formula	space group	functional	remark	result
Cd(0001) on HfGeO4(112) (scheelite structure)	-	ML-r2SCAN+rVV10	this method failed a lab check	interfacial work of separation 1.16 J/m2
Fe2CrHg	P4/nmm	ML-DFT-r2SCAN	-	estimated energy gap 0.00 eV
I4/mmm Ca4As2O(001) on Fm-3m MnS(100)	-	ML-r2SCAN+rVV10 with HSE06 band edges	-	valence band offset (Ca4As2O relative to MnS) 0.56 eV
CsGe3Te2	P1	ML-r2SCAN+rVV10	-	formation energy from the elements -0.33 eV/atom